Approximate values from a learned model (not first-principles results):

| Formula | Space group | Case | Method | Remark | Ionization potential (IP) [eV] |
|---|---|---|---|---|---|
| rhombohedral CsPrS2(10-11) slab | R-3m | from the bulk band edges | ML-DFT-HSE06 | 4f levels left out | 4.74 |